Task: estimate the ML-r2SCAN shifted to the HSE06 gap result for ThCdAsN (P4/nmm).
Answer: refractive index for 589 nm light polarised normal to the c axis 4.1

Q: What does ML-r2SCAN+rVV10 shifted to the HSE06 gap give for TlLaS2 (R-3m)?
A: The refractive index for 589 nm light polarised normal to the c axis is 2.7.